# Output of a DFT surrogate for possibly hypothetical materials (not simulated directly)

[ML-r2SCAN meta-GGA] ordered Hf0.8Ti0.2Zn (P4/mmm): absorptive part of the interband relative permittivity at 1.5 eV = 27.9
[ML-r2SCAN meta-GGA] indium gallium antimonide In8GaSb2 (C2/m): absorptive part of the interband relative permittivity at 1.5 eV = 43.1
[ML-r2SCAN meta-GGA] La-Ag-Au-Al compound LaAgAuAl2 (Imm2): absorptive part of the interband relative permittivity at 1.5 eV = 19.4
[ML-r2SCAN meta-GGA] Y-Ru-Rh compound YRuRh (Imma): absorptive part of the interband relative permittivity at 1.5 eV = 46.8
[ML-r2SCAN meta-GGA] Cu4PdV3W5Y5 (P4/mmm): absorptive part of the interband relative permittivity at 1.5 eV = 28.7
[ML-r2SCAN meta-GGA] Ca-Pd compound Ca5Pd4 (C2/m): absorptive part of the interband relative permittivity at 1.5 eV = 15.9
[ML-r2SCAN meta-GGA] AsPtS2Y4 (P2/m): absorptive part of the interband relative permittivity at 1.5 eV = 5.54
[ML-r2SCAN meta-GGA] bismuth palladium gold oxide Bi2Pd6AuO8 (R3): absorptive part of the interband relative permittivity at 1.5 eV = 8.2
[ML-r2SCAN meta-GGA] Ta3MnSiSn (P21/m): absorptive part of the interband relative permittivity at 1.5 eV = 28.7
[ML-r2SCAN meta-GGA] SrNiInGe2 (I-4m2): absorptive part of the interband relative permittivity at 1.5 eV = 21.1
[ML-r2SCAN meta-GGA] Ba-Ti-Ag compound Ba3Ti3Ag8 (P-6m2): absorptive part of the interband relative permittivity at 1.5 eV = 20.6
[ML-r2SCAN meta-GGA] Y-Cu-Au compound Y5Cu4Au (P4/mmm): absorptive part of the interband relative permittivity at 1.5 eV = 7.6
[ML-r2SCAN meta-GGA] Y-Ga-In compound Y4Ga2In5 (P2/m): absorptive part of the interband relative permittivity at 1.5 eV = 21.4
[ML-r2SCAN meta-GGA] V-Co-Ga compound VCoGa5 (P4/mmm): absorptive part of the interband relative permittivity at 1.5 eV = 22.0
[ML-r2SCAN meta-GGA] iron iridium cadmium silicide Fe4Ir2CdSi (P-4m2): absorptive part of the interband relative permittivity at 1.5 eV = 26.8
[ML-r2SCAN meta-GGA] Ba-Th-Ag-Mn compound BaThAgMn (Pm): absorptive part of the interband relative permittivity at 1.5 eV = 23.5
[ML-r2SCAN meta-GGA] Hf-Pt-Sn compound Hf2PtSn3 (P63/mmc): absorptive part of the interband relative permittivity at 1.5 eV = 27.9
[ML-r2SCAN meta-GGA] CaPd2Ga8 (C2/m): absorptive part of the interband relative permittivity at 1.5 eV = 39.2
[ML-r2SCAN meta-GGA] CsPd4As2 (Cmmm): absorptive part of the interband relative permittivity at 1.5 eV = 13.5
[ML-r2SCAN meta-GGA] magnesium palladium silicide Mg2Pd5Si (Pbam): absorptive part of the interband relative permittivity at 1.5 eV = 35.3
[ML-r2SCAN meta-GGA] yttrium nickel silicide YNi7Si2 (I4/mmm): absorptive part of the interband relative permittivity at 1.5 eV = 31.0
[ML-r2SCAN meta-GGA] neodymium tungsten germanide NdWGe4 (Cmmm): absorptive part of the interband relative permittivity at 1.5 eV = 23.5
[ML-r2SCAN meta-GGA] Sr-Y-In-Rh compound Sr7Y8InRh32 (Amm2): absorptive part of the interband relative permittivity at 1.5 eV = 34.7
[ML-r2SCAN meta-GGA] Mg18Zn27Ga5Cu4Ag6 (P4/mmm): absorptive part of the interband relative permittivity at 1.5 eV = 33.7